Ba0.5Pb0.5Hf0.75Ti0.25O3/SrHf0.5Ti0.5O3, strained to Sr0.5Ca0.5TiO3 (001); an ML model of a dielectric-dependent hybrid + spin-orbit coupling (remark: this method failed a lab check); VBO (first layer relative to the second layer) 1.04 eV
SrZr0.5Sn0.5O3/LaAl0.25Sc0.75O3 on SrTiO3(001); an ML model of a dielectric-dependent hybrid + spin-orbit coupling (remark: this method failed a lab check); VBO (first layer relative to the second layer) -0.76 eV
β-Ga2O3/β-Al1.25In0.5Ga0.25O3 on β-AlGaO3(001); an ML model of a dielectric-dependent hybrid + spin-orbit coupling (remark: this method failed a lab check); VBO (first layer relative to the second layer) 0.00 eV
La0.5Bi0.5Ga0.5Y0.5O3/Ba0.5Ca0.5Hf0.25Sn0.75O3, strained to NdScO3 (001); an ML model of a dielectric-dependent hybrid + spin-orbit coupling (remark: this method failed a lab check); VBO (first layer relative to the second layer) 1.58 eV
β-Al0.75In0.5Ga0.75O3/β-(Al0.125Ga0.875)2O3, strained to β-Al0.5Ga1.5O3 (010); an ML model of a dielectric-dependent hybrid + spin-orbit coupling (remark: this method failed a lab check); VBO (first layer relative to the second layer) 0.06 eV
β-AlIn0.25Ga0.75O3/β-AlGaO3 on β-Ga2O3(001); an ML model of a dielectric-dependent hybrid + spin-orbit coupling (remark: this method failed a lab check); VBO (first layer relative to the second layer) -0.03 eV
NaTaO3/BaSnO3, strained to SrTiO3 (001); an ML model of a dielectric-dependent hybrid + spin-orbit coupling (remark: this method failed a lab check); VBO (first layer relative to the second layer) 0.19 eV
PbTi0.25Ge0.75O3/LaAlO3 on KTaO3(001); an ML model of a dielectric-dependent hybrid + spin-orbit coupling (remark: this method failed a lab check); VBO (first layer relative to the second layer) 0.84 eV
PbZrO3/Ba0.5Sr0.5HfO3, strained to KTaO3 (001); an ML model of a dielectric-dependent hybrid + spin-orbit coupling (remark: this method failed a lab check); VBO (first layer relative to the second layer) 1.19 eV
KTa0.25Nb0.75O3/KNbO3, strained to PrScO3 (001); an ML model of a dielectric-dependent hybrid + spin-orbit coupling (remark: this method failed a lab check); VBO (first layer relative to the second layer) -0.04 eV
K0.5Ag0.5TaO3/BaZr0.75Hf0.25O3 on K0.5Ag0.5Ta0.25Nb0.75O3(001); an ML model of a dielectric-dependent hybrid + spin-orbit coupling (remark: this method failed a lab check); VBO (first layer relative to the second layer) 0.44 eV
NaTaO3/BiAlO3, strained to La0.5Bi0.5Al0.25Sc0.75O3 (001); an ML model of a dielectric-dependent hybrid + spin-orbit coupling (remark: this method failed a lab check); VBO (first layer relative to the second layer) -0.74 eV
Ba0.5Sr0.5ZrO3/YLuO3, strained to SrHfO3 (001); an ML model of a dielectric-dependent hybrid + spin-orbit coupling (remark: this method failed a lab check); VBO (first layer relative to the second layer) -0.89 eV
BaZrO3/BaTi0.25Ge0.75O3, strained to PbHf0.25Sn0.75O3 (001); an ML model of a dielectric-dependent hybrid + spin-orbit coupling (remark: this method failed a lab check); VBO (first layer relative to the second layer) -0.62 eV
BiAl0.5Sc0.5O3/NaSbO3 on PbZrO3(001); an ML model of a dielectric-dependent hybrid + spin-orbit coupling (remark: this method failed a lab check); VBO (first layer relative to the second layer) 0.93 eV
Ba0.5Ca0.5Hf0.25Ti0.75O3/Y0.5Bi0.5ScO3, strained to BaHf0.25Ti0.75O3 (001); an ML model of a dielectric-dependent hybrid + spin-orbit coupling (remark: this method failed a lab check); VBO (first layer relative to the second layer) -0.93 eV
β-(Al0.25Ga0.75)2O3/β-(Al0.625Ga0.375)2O3, strained to β-Al1.5In0.25Ga0.25O3 (001); an ML model of a dielectric-dependent hybrid + spin-orbit coupling (remark: this method failed a lab check); VBO (first layer relative to the second layer) 0.21 eV
Ba0.5Pb0.5ZrO3/SrSn0.5Ti0.5O3, strained to K0.5Na0.5TaO3 (001); an ML model of a dielectric-dependent hybrid + spin-orbit coupling (remark: this method failed a lab check); VBO (first layer relative to the second layer) 1.09 eV
Ba0.5Ca0.5Zr0.75Sn0.25O3/PbHfO3, strained to LaGa0.25In0.75O3 (001); an ML model of a dielectric-dependent hybrid + spin-orbit coupling (remark: this method failed a lab check); VBO (first layer relative to the second layer) -1.32 eV
BaSnO3/Ba0.5Sr0.5HfO3, strained to BaSnO3 (001); an ML model of a dielectric-dependent hybrid + spin-orbit coupling (remark: this method failed a lab check); VBO (first layer relative to the second layer) -0.05 eV
Ba0.5Ca0.5Zr0.5Hf0.5O3/KTaO3, strained to BaSnO3 (001); an ML model of a dielectric-dependent hybrid + spin-orbit coupling (remark: this method failed a lab check); VBO (first layer relative to the second layer) -0.48 eV
BaSnO3/La0.5Bi0.5In0.5Y0.5O3, strained to BiScO3 (001); an ML model of a dielectric-dependent hybrid + spin-orbit coupling (remark: this method failed a lab check); VBO (first layer relative to the second layer) -1.54 eV
AgTa0.75Nb0.25O3/KTa0.25Sb0.75O3, strained to AgTaO3 (001); an ML model of a dielectric-dependent hybrid + spin-orbit coupling (remark: this method failed a lab check); VBO (first layer relative to the second layer) 1.17 eV
PbSn0.5Ti0.5O3/KTaO3, strained to BiScO3 (001); an ML model of a dielectric-dependent hybrid + spin-orbit coupling (remark: this method failed a lab check); VBO (first layer relative to the second layer) 0.75 eV
BaTiO3/BaZrO3, strained to PbZrO3 (001); an ML model of a dielectric-dependent hybrid + spin-orbit coupling (remark: this method failed a lab check); VBO (first layer relative to the second layer) 0.75 eV
Sr0.5Pb0.5HfO3/Sr0.5Pb0.5SnO3, strained to BaSnO3 (001); an ML model of a dielectric-dependent hybrid + spin-orbit coupling (remark: this method failed a lab check); VBO (first layer relative to the second layer) 0.43 eV
β-(In0.125Ga0.875)2O3/β-AlGaO3, strained to β-Al0.25Ga1.75O3 (−201); an ML model of a dielectric-dependent hybrid + spin-orbit coupling (remark: this method failed a lab check); VBO (first layer relative to the second layer) 0.33 eV
β-Al0.75In0.25GaO3/β-Al1.25In0.5Ga0.25O3 on β-In0.5Ga1.5O3(−201); an ML model of a dielectric-dependent hybrid + spin-orbit coupling (remark: this method failed a lab check); VBO (first layer relative to the second layer) 0.08 eV
LaSc0.25In0.75O3/KNbO3, strained to AgNbO3 (001); an ML model of a dielectric-dependent hybrid + spin-orbit coupling (remark: this method failed a lab check); VBO (first layer relative to the second layer) 0.18 eV
PbZrO3/Ca0.5Pb0.5HfO3, strained to BiScO3 (001); an ML model of a dielectric-dependent hybrid + spin-orbit coupling (remark: this method failed a lab check); VBO (first layer relative to the second layer) -0.24 eV
KNbO3/LaAl0.5Sc0.5O3, strained to KTaO3 (001); an ML model of a dielectric-dependent hybrid + spin-orbit coupling (remark: this method failed a lab check); VBO (first layer relative to the second layer) 0.13 eV
β-Al0.75Ga1.25O3/β-Al1.5In0.5O3 on β-Ga2O3(−201); an ML model of a dielectric-dependent hybrid + spin-orbit coupling (remark: this method failed a lab check); VBO (first layer relative to the second layer) -0.06 eV